Calculated results with some random noise added

approximate HSE06 predicts that N incorporated on the O sublattice (N_O) in monoclinic ZrO₂ has a trap level Et − Ev (2+/-) of 1.83 eV.
approximate HSE06 predicts that the H-H pair (Hᵢ–Hᵢ) in theta-Al₂O₃ has a pair binding energy (energy released on pairing) for Hᵢ⁻ + Hᵢ⁻ ⇌ (Hᵢ–Hᵢ)²⁻ of -0.09 eV.
approximate HSE06 gives the C-Mg pair (C_O–Mg_Hf) in o-HfO₂ (space group Pca2₁, #29) a pair binding energy (energy released on pairing) for C_O²⁻ + Mg_Hf²⁻ ⇌ (C_O–Mg_Hf)⁴⁻ of -1.41 eV.
approximate HSE06 gives the F-Sc pair (F_C–Sc_Si) in 4H-SiC a pair binding energy (energy released on pairing) for F_C³⁺ + Sc_Si⁻ ⇌ (F_C–Sc_Si)²⁺ of 2.28 eV.